# Properties predicted by machine learning for possibly hypothetical materials (not first-principles results)

Task: estimate the ML-r2SCAN+rVV10 with HSE06 band edges result for R-3 Y6WO12(01-12) on P-31m BaSb2O6(10-12).
Answer: CBO (film relative to the substrate) 0.81 eV

Task: estimate the ML-r2SCAN+rVV10 with HSE06 band edges result for monoclinic GdNbO4(010) covered by hexagonal MoTe2(0001) (remark: 4f levels left out).
Answer: CBO (film relative to the substrate) -0.90 eV

Q: What does ML-r2SCAN+rVV10 with HSE06 band edges give for half-Heusler YPtSb(110) covered by chalcopyrite AgAlTe2(101)?
A: The CBO (film relative to the substrate) is 0.20 eV.

Q: What does ML-r2SCAN+rVV10 with HSE06 band edges give for trigonal HfSe2(0001) covered by cuprite Cu2O(110)?
A: The CBO (film relative to the substrate) is 1.05 eV.

Q: What does ML-r2SCAN+rVV10 with HSE06 band edges give for trigonal GeS2(10-10) covered by L-Mg2NF(001)?
A: The CBO (film relative to the substrate) is 0.84 eV.

Q: What does ML-r2SCAN+rVV10 with HSE06 band edges give for I41/amd ZrSiO4(110) on P42/mnm MgF2(100)?
A: The CBO (film relative to the substrate) is -0.81 eV.

Q: What does ML-r2SCAN+rVV10 with HSE06 band edges give for cubic SrZrO3(110) covered by orthorhombic Ge2ON2(100)?
A: The CBO (film relative to the substrate) is -0.46 eV.

Task: estimate the ML-r2SCAN+rVV10 with HSE06 band edges result for perovskite GdScO3(100) covered by perovskite YScO3(001) (remark: 4f levels left out).
Answer: CBO (film relative to the substrate) 0.38 eV

Q: What does ML-r2SCAN+rVV10 with HSE06 band edges give for hexagonal MoSe2(0001) covered by tetragonal SnO2(100)?
A: The CBO (film relative to the substrate) is -1.65 eV.

Q: What does ML-r2SCAN+rVV10 with HSE06 band edges give for tetragonal SnO2(110) covered by anti-Ruddlesden-Popper Ca4P2O(101)?
A: The CBO (film relative to the substrate) is 2.17 eV.

Task: estimate the ML-r2SCAN+rVV10 with HSE06 band edges result for rhombohedral BaSiF6(10-10) covered by orthorhombic Ca3GeO(001).
Answer: CBO (film relative to the substrate) -1.29 eV

Task: estimate the ML-r2SCAN+rVV10 with HSE06 band edges result for P-3m1 SrZn2P2(10-11) on P63mc ZnO(0001)B, fit 2.
Answer: CBO (film relative to the substrate) 1.12 eV

Q: What does ML-r2SCAN+rVV10 with HSE06 band edges give for monoclinic LaTaO4(001) covered by pyroxene-type BiGaO3(001), lattice match 2?
A: The CBO (film relative to the substrate) is -1.36 eV.

Q: What does ML-r2SCAN+rVV10 with HSE06 band edges give for P4mm PbTiO3(100) on Fm-3m Be2C(111)?
A: The CBO (film relative to the substrate) is -1.55 eV.

Task: estimate the ML-r2SCAN+rVV10 with HSE06 band edges result for orthorhombic RuSb2(010) covered by orthorhombic La3TaO7(100).
Answer: CBO (film relative to the substrate) 3.13 eV

Q: What does ML-r2SCAN+rVV10 with HSE06 band edges give for cubic SnTe(100) covered by rhombohedral BaSiF6(11-20)?
A: The CBO (film relative to the substrate) is 3.76 eV.

Task: estimate the ML-r2SCAN+rVV10 with HSE06 band edges result for cubic GaN(111)A covered by monoclinic BiS2(10-1), lattice match 2.
Answer: CBO (film relative to the substrate) -0.18 eV

Q: What does ML-r2SCAN+rVV10 with HSE06 band edges give for trigonal HfS2(0001) covered by rock-salt MgO(100)?
A: The CBO (film relative to the substrate) is 5.11 eV.

Task: estimate the ML-r2SCAN+rVV10 with HSE06 band edges result for rhombohedral Ga2O3(0001) covered by trigonal La2O3(01-11), lattice match 2.
Answer: CBO (film relative to the substrate) 1.44 eV

Task: estimate the ML-r2SCAN+rVV10 with HSE06 band edges result for cubic Si(111) covered by cubic ZnS(110).
Answer: CBO (film relative to the substrate) 0.54 eV

Task: estimate the ML-r2SCAN+rVV10 with HSE06 band edges result for trigonal Te(10-10) covered by rhombohedral NaLuS2(10-14).
Answer: CBO (film relative to the substrate) 1.68 eV

Task: estimate the ML-r2SCAN+rVV10 with HSE06 band edges result for orthorhombic Ca3VN3(001) covered by cubic ScNiSb(110).
Answer: CBO (film relative to the substrate) -0.49 eV

Q: What does ML-r2SCAN+rVV10 with HSE06 band edges give for rhombohedral CuAlO2(11-20) covered by trigonal SiO2(10-10)?
A: The CBO (film relative to the substrate) is 1.37 eV.

Q: What does ML-r2SCAN+rVV10 with HSE06 band edges give for cubic CoCr2O4(100) covered by cubic ZnFe2O4(100)?
A: The CBO (film relative to the substrate) is -1.13 eV.